{"formula": "Zr3Zn2Bi6N", "sg": "Pc, No. 7", "xc": "ML-r2SCAN+rVV10", "spectral width of the hyperbolic regime [eV]": 0.000}
{"formula": "Ba2PdBi3", "sg": "Pmm2, No. 25", "xc": "ML-r2SCAN+rVV10", "spectral width of the hyperbolic regime [eV]": 0.000}
{"formula": "Ba2Sb7As2Pt", "sg": "Cm, No. 8", "xc": "ML-r2SCAN+rVV10", "spectral width of the hyperbolic regime [eV]": 0.000}
{"formula": "LaNiGa3", "sg": "Cmmm, No. 65", "xc": "ML-DFT-r2SCAN", "spectral width of the hyperbolic regime [eV]": 0.000}
{"formula": "SrHf4Se8", "sg": "C2/m, No. 12", "xc": "ML-r2SCAN+rVV10", "spectral width of the hyperbolic regime [eV]": 0.967}
{"formula": "YNiF", "sg": "P-62m, No. 189", "xc": "ML-DFT-r2SCAN", "spectral width of the hyperbolic regime [eV]": 0.153}
{"formula": "Pt2ZnGa", "sg": "Pmma, No. 51", "xc": "ML-DFT-r2SCAN", "spectral width of the hyperbolic regime [eV]": 0.000}
{"formula": "Cu6TeF5", "sg": "C2/m, No. 12", "xc": "ML-DFT-r2SCAN", "spectral width of the hyperbolic regime [eV]": 0.375}
{"formula": "Ni6Ge2Bi", "sg": "C2/m, No. 12", "xc": "ML-DFT-r2SCAN", "spectral width of the hyperbolic regime [eV]": 0.000}
{"formula": "MgAu2Mn2", "sg": "P-3m1, No. 164", "xc": "ML-DFT-r2SCAN", "spectral width of the hyperbolic regime [eV]": 0.000}
{"formula": "Sr2ZnGa", "sg": "P4/mmm, No. 123", "xc": "ML-DFT-r2SCAN", "spectral width of the hyperbolic regime [eV]": 0.000}
{"formula": "La2InAg", "sg": "P21/m, No. 11", "xc": "ML-DFT-r2SCAN", "spectral width of the hyperbolic regime [eV]": 0.000}